# Estimates from a network trained on simulations for possibly hypothetical materials (not simulated directly)

When a film of delafossite PtCoO2(11-20) on cubic MgS(100) is calculated with ML-r²SCAN+rVV10 with HSE06 band edges (remark: this method failed a lab check), the n-type barrier height is 2.11 eV.

We ran ML-r²SCAN with HSE06 band edges on the Ti3SiC2/ZnO(10-10) interface (remark: this method failed a lab check) and found that its n-type barrier height is -0.24 eV.